| Formula | Symmetry | Case | Theory | Remark | Formation energy (charge 0, Fermi level at VBM) [eV] |
|---|---|---|---|---|---|
| triclinic AgTlP2Se6 | P1, No. 1 | P vacancy (VP), optimal growth conditions for forming the defect | ML-r²SCAN+rVV10 with HSE06 band edges | further charges may be stable | 1.56 |
| Mg2Mo3O8 | P63mc | interstitial H, in the growth that favours it most | ML-r²SCAN with HSE06 band edges | further charges may be stable | 0.94 |
| BiInS3 | P21/m | Co on In's site, in the growth that favours it most | ML-r²SCAN+rVV10 with HSE06 band edges | further charges may be stable | 1.06 |
| hexagonal Rb3Sb | P63/mmc, No. 194 | substitutional N on the Sb site (NSb), optimal growth conditions for forming the defect | ML-r²SCAN+rVV10 with HSE06 band edges | further charges may be stable | 2.05 |
| monoclinic Cu2HgSiTe2S2 | C2, No. 5 | substitutional N on the Te site (NTe), optimal growth conditions for forming the defect | ML-r²SCAN with HSE06 band edges | further charges may be stable | 3.63 |
| orthorhombic KNaTe | Pnma, No. 62 | substitutional Ba on the K site (BaK), optimal growth conditions for forming the defect | ML-r²SCAN+rVV10 with HSE06 band edges | further charges may be stable | 0.92 |
| trigonal SrMg2S3 | P-3m1, No. 164 | interstitial H (H_i), optimal growth conditions for forming the defect | ML-r²SCAN with HSE06 band edges | further charges may be stable | 2.69 |
| orthorhombic Rb2Te3 | Pnma, No. 62 | substitutional F on the Te site (FTe), optimal growth conditions for forming the defect | ML-r²SCAN+rVV10 with HSE06 band edges | further charges may be stable | 1.35 |
| cubic AlGeS3 | I-43m, No. 217 | Ge vacancy (VGe), optimal growth conditions for forming the defect | ML-r²SCAN+rVV10 with HSE06 band edges | further charges may be stable | 2.39 |
| monoclinic NaCaSiO3(OH) | P21, No. 4 | substitutional N on the O site (NO), optimal growth conditions for forming the defect | ML-r²SCAN with HSE06 band edges | further charges may be stable | 4.09 |
| NASICON-type RbSn2(PO4)3 | - | substitutional N on the O site (NO), optimal growth conditions for forming the defect | ML-r²SCAN with HSE06 band edges | further charges may be stable | 2.68 |
| monoclinic GeAlSe | P21, No. 4 | substitutional Sb on the Se site (SbSe), optimal growth conditions for forming the defect | ML-r²SCAN with HSE06 band edges | further charges may be stable | 1.15 |
| CaZnIrO5 | C2/c | Ca vacancy, in the growth that favours it most | ML-r²SCAN with HSE06 band edges | further charges may be stable | 3.66 |
| monoclinic GaAl3N4 | Cm, No. 8 | substitutional Fe on the Ga site (FeGa), optimal growth conditions for forming the defect | ML-r²SCAN with HSE06 band edges | further charges may be stable | 1.33 |
| monoclinic Ba2InNi2As2O11 | P21, No. 4 | As-on-Ba antisite defect (AsBa), optimal growth conditions for forming the defect | ML-r²SCAN with HSE06 band edges | further charges may be stable | 2.62 |
| monoclinic NaSi | C2/c, No. 15 | substitutional Al on the Si site (AlSi), optimal growth conditions for forming the defect | ML-r²SCAN with HSE06 band edges | further charges may be stable | 1.12 |
| monoclinic BiPO4 | P21/c, No. 14 | P vacancy (VP), optimal growth conditions for forming the defect | ML-r²SCAN with HSE06 band edges | further charges may be stable | 5.18 |
| Y2Si2O7 | C2/m | Hf on Y's site, in the growth that favours it most | ML-r²SCAN with HSE06 band edges | further charges may be stable | 1.79 |
| K5Y2Si4O13F | P21/m | S on F's site, in the growth that favours it most | ML-r²SCAN with HSE06 band edges | further charges may be stable | 1.88 |
| monoclinic CaMgSi2O6 | C2/c, No. 15 | substitutional F on the O site (FO), optimal growth conditions for forming the defect | ML-r²SCAN with HSE06 band edges | further charges may be stable | 2.61 |
| tetragonal AgCd2GaSe4 | I-42m, No. 121 | substitutional Pr on the Ga site (PrGa), optimal growth conditions for forming the defect | ML-r²SCAN+rVV10 with HSE06 band edges | further charges may be stable | 1.50 |
| monoclinic SrP3 | C2/m, No. 12 | substitutional N on the P site (NP), optimal growth conditions for forming the defect | ML-r²SCAN+rVV10 with HSE06 band edges | further charges may be stable | 1.51 |
| orthorhombic PbY2S4 | Cmcm, No. 63 | substitutional F on the S site (FS), optimal growth conditions for forming the defect | ML-r²SCAN with HSE06 band edges | further charges may be stable | 1.51 |
| monoclinic La2O2(SO4) | C2/c, No. 15 | substitutional Cl on the O site (ClO), optimal growth conditions for forming the defect | ML-r²SCAN with HSE06 band edges | further charges may be stable | 3.87 |
| cubic Mg3ZnS4 | Pm-3m, No. 221 | substitutional N on the S site (NS), optimal growth conditions for forming the defect | ML-r²SCAN with HSE06 band edges | further charges may be stable | 2.74 |
| cubic Ag3Sn2Si3P6 | I-43m, No. 217 | substitutional As on the P site (AsP), optimal growth conditions for forming the defect | ML-r²SCAN with HSE06 band edges | further charges may be stable | -0.01 |
| rhombohedral SrLaAsS | R3m, No. 160 | S-on-As antisite defect (SAs), optimal growth conditions for forming the defect | ML-r²SCAN+rVV10 with HSE06 band edges | further charges may be stable | 0.12 |
| BeLaSiN3 | Cc | Mg on La's site, in the growth that favours it most | ML-r²SCAN with HSE06 band edges | further charges may be stable | 2.79 |
| monoclinic TlNbO4 | C2/c, No. 15 | Nb vacancy (VNb), optimal growth conditions for forming the defect | ML-r²SCAN with HSE06 band edges | further charges may be stable | 5.75 |
| orthorhombic RbCdCl3 | Pnma, No. 62 | substitutional Te on the Cl site (TeCl), optimal growth conditions for forming the defect | ML-r²SCAN+rVV10 with HSE06 band edges | further charges may be stable | 1.43 |
| Ge5Si11 | P1 | Ni on Ge's site, in the growth that favours it most | ML-r²SCAN with HSE06 band edges | further charges may be stable | 2.14 |